compound	symmetry	case	method	remark	result
Li2CdGeS4	Pmn21	-	ML-r2SCAN	-	vibrational free energy (600 K) -111 meV/atom
BiScO3	R3c	at 300 K	ML-r²SCAN+U	-	lattice thermal conductivity 3.40 W/(m K)
MgTa6CrGa2	Cmmm	-	ML-r2SCAN	-	highest plasma frequency 3.97 eV
monoclinic Cu2Fe4TbSi9	Cm, #8	-	ML-r2SCAN	4f moments left out	log moment slope with log volume 5.90
monoclinic PdTiP2O8	C2/m, #12	-	ML-r²SCAN shifted to the HSE06 gap	-	birefringence at long wavelengths 0.114
orthorhombic InPt2K2	Immm, #71	-	ML-r²SCAN+rVV10	-	density 7.72 g/cm³
trirutile MgSb2O6 (001)/trigonal Pd3P2S8 (0001) stack	-	-	ML-r²SCAN+rVV10 with HSE06 band edges	-	conduction offset (film less substrate) 0.52 eV
monoclinic PbNiLa2O6	P2_1/c, #14	temp. 300 K	ML-r²SCAN+U	-	lattice thermal conductivity 3.6 W/(m K)